Properties predicted by machine learning for real and hypothetical materials (not calculations):

With ML-DFT (r2SCAN), we obtain for PrDy2Ga2Ag2Sn [P-62m] an ε2^inter(0.5 eV) of 36.1. With ML-DFT (r2SCAN), we obtain for Ca2InSbN [P4/mmm] an ε2^inter(0.5 eV) of 3.08. With ML-DFT (r2SCAN), we obtain for cubic In₂NTa₃ [#213] an ε2^inter(0.5 eV) of 72. Calculations on CoPd2Sb2 [P4/nmm] with ML-DFT (r2SCAN) yield an ε2^inter(0.5 eV) of 60.